Surrogate-model predictions for real and hypothetical materials (not simulated directly):

W(PO$_{4}$)Cl (No. 81) / ML-r2SCAN+U and HSE06 / highest polar longitudinal frequency 1197 cm-1
Ti$_{3}$ReN$_{6}$ (No. 36) / ML-r²SCAN / volume 10.7 Å³/atom